NiP3 on AlGaN2 (0001)
functional: ML-r2SCAN with HSE06 band edges
remark: this method failed a lab check
Schottky barrier to the valence band: 2.9 eV

IrGa on O-terminated diamond (111)
functional: ML-r2SCAN with HSE06 band edges
remark: this method failed a lab check
Schottky barrier to the valence band: 1.5 eV

La4Rh3 on c-BN (110)
functional: ML-r2SCAN with HSE06 band edges
remark: this method failed a lab check
Schottky barrier to the valence band: 3.6 eV

Cu2Sb on AlN (10-10)
functional: ML-r2SCAN with HSE06 band edges
remark: this method failed a lab check
Schottky barrier to the valence band: 2.8 eV

Y3Ge5 on InGaAs2 (001)
functional: ML-r2SCAN with HSE06 band edges
remark: this method failed a lab check
Schottky barrier to the valence band: 0.9 eV

TiSb on BAs (001)
functional: ML-r2SCAN with HSE06 band edges
remark: this method failed a lab check
Schottky barrier to the valence band: 0.7 eV

WGe2 on InAlP2 (110)
functional: ML-r2SCAN with HSE06 band edges
remark: this method failed a lab check
Schottky barrier to the valence band: 1.2 eV

Ni2In3 on Si (001), with Ir segregated at the interface
functional: ML-r2SCAN with HSE06 band edges
remark: this method failed a lab check
Schottky barrier to the valence band: 0.5 eV

Sc3Si5 on SiGe(001)
functional: ML-r2SCAN with HSE06 band edges
remark: this method failed a lab check
Schottky barrier to the valence band: 0.7 eV

LaRh3 on AlN (0001)
functional: ML-r2SCAN with HSE06 band edges
remark: this method failed a lab check
Schottky barrier to the valence band: 2.9 eV

HfSi on AlGaN2 (0001)
functional: ML-r2SCAN with HSE06 band edges
remark: this method failed a lab check
Schottky barrier to the valence band: 3.0 eV

Hf2Ni on AlN(0001)
functional: ML-r2SCAN with HSE06 band edges
remark: this method failed a lab check
Schottky barrier to the valence band: 2.9 eV